| Compound | Functional | Remark | Ideal work of separation [J/m^2] |
|---|---|---|---|
| Pnma Co$_2$Si(001)/P2/c Lu$_2$WO$_6$(001) | ML-r2SCAN+rVV10 | this method failed a lab check | 1.85 |